Estimated by a model fitted to DFT

## cubic BN, interstitial Cl paired with a vacant B site at nearest-neighbour distance
estimated HSE06 results
remark: shallow levels aren't counted
ε(0/-1) referenced to the valence band edge: 2.41 eV

## LiTaO3, interstitial Au in charge state +2, rhombohedral
ML-HSE06 results
migration energy: 1.57 eV

## GaN (space group P63mc), vacancy-mediated F diffusion, wurtzite, on N's site, paired with a vacancy of N, charge +1
surrogate r2SCAN results
hopping barrier for long-range diffusion: 3.8 eV

## HfZrO4 (space group Pc), Ba on Zr's site next to Br on O's site, an ordered alloy
surrogate HSE06 results
complex binding energy with E_F at the host's own trapped hole's level: 0.61 eV